Estimates, from a fitted model

For each compound: ML-estimated lattice constant a [Å]; ML-estimated enthalpy of formation [eV/atom]; ML-estimated Debye temperature [K]
Nd3Al3NiGe2 (P-62m): 7.02, -0.80, 327
tetragonal Gd2C2O7 (P41): 7.11, -2.74, 420
tetragonal TmGa3Ni (I4mm): 4.486, -0.61, 304
rhombohedral ScAg0.1Cu0.9Ca0.03O2 (R-3m): 3.607, -2.65, 442
Fe1.19Al1.81O4 (Fd-3m): 8.25, -2.81, 675
cubic La21Fe8Bi7C11.8Si0.2 (Fm-3m): 12.90, -0.57, 213
cubic Zr4Ga2O (Fd-3m): 10.31, -1.30, 325
Ir0.3Re0.7 (P63/mmc): 2.950, -0.23, 431
tetragonal Hf2FeOs5C2 (P4/mbm): 7.70, -0.35, 357
ZnInPH10 (P-62m): 9.74, 0.13, 251
hexagonal KPt2In9 (P6/mmm): 8.81, -0.35, 183
cubic Y2AsTeO7 (Fd-3m): 9.23, -2.59, 409
tetragonal Mg2P0.72Ir5B1.95Ga0.05 (P4/mbm): 9.60, -0.53, 343
cubic La(Sb3Ni)4 (Im-3): 9.56, -0.32, 271
Bi2Te0.7O2.3 (R-3m): 4.021, -1.05, 218
trigonal strontium nickel niobate (Sr3NiNb2O9) (P-3m1): 5.386, -2.99, 472